Predictions of a model fitted to DFT for materials that may not exist (not calculations):

According to ML-DFT-r2SCAN, melt-quenched amorphous Fe52B30C7W11 (remark: a learned potential made the glass) has a density of 8.9 g/cm^3.